# Approximate values from a learned model for possibly hypothetical materials

K2NaSiO4 (C2/m)
functional: ML-r²SCAN+U
estimated least direct gap: 2.61 eV